In place of calculations or measurements, all entries below give a machine-learned model's estimate of what the named method would yield. Some random noise has been added.

For a substitutional In atom at the plane of contact between ScRu and silicon(111) (remark: an idealized interface), we find the surrogate r2SCAN segregation energy per atom (most stable interface position minus a position inside the semiconductor) to be about -1.63 eV.
Here the binding energy (positive if they attract) (between neutral defects) for Be on Si's site next to Ru on Si's site in diamond cubic Si (Fd-3m) is given by surrogate HSE06 as 0.66 eV.
Our surrogate r2SCAN estimate of the segregation energy per atom (most stable interface position minus a position inside the semiconductor) for an extra Zn atom between lattice sites at the plane of contact between ScNiSi and silicon(100) (remark: an idealized interface) is about -1.69 eV.
The surrogate r2SCAN number for the relaxed work of separation of niobium(110) bonded to TiO2-terminated cubic perovskite-type barium titanate (001) with Cr at an areal density of 12.6 nm^-2 in between (remark: not checked against measurements) is about 2.8 J m⁻².
In the surrogate HSE06 description of interstitial Zn next to interstitial Zr in wurtzite AlN (P63mc), the binding energy (positive if they attract) (between neutral defects) is 0.28 eV.
For one Sn atom in place of a host Si atom at an interface site in the cobalt monosilicide/silicon(110) stack (remark: an idealized interface), the dopant segregation energy (best interface site relative to the semiconductor interior, negative if the interface is preferred) expected from surrogate r2SCAN is -0.8 eV.
Turning to the (Ca_{In} + Sb_{In}) complex in CuAu-I ordered InGaAs2 (No. 115, ordered alloy), the surrogate HSE06 E_bind (neutral pair from neutral constituents, energy cost of separating the pair) amounts to 1.3 eV.
Next is a defect pair of Br at the O position and Br at the O position in rutile TiO₂ (P4₂/mnm, tetragonal), where surrogate HSE06 puts the association energy (neutral pair from neutral constituents, positive if bound) at 0.14 eV.
Result for AgZn on silicon(111) with an interstitial C atom at the interface (remark: an idealized interface), surrogate r2SCAN level, segregation energy (final minus initial energy as the dopant leaves the semiconductor interior for the best interface site): about -2.02 eV.
The surrogate r2SCAN number for the relaxed separation energy per unit area of an interface holding an amount of C equivalent to 1.08 ML between indium(101) and La-terminated X1 oxyorthosilicate-type lanthanum oxyorthosilicate (010) (remark: not checked against measurements) is about 0.2 J m⁻².
For interstitial Na in the interfacial region of scandium/SiGe(100) (remark: an idealized interface), the surrogate r2SCAN interfacial segregation energy is -1.63 eV.
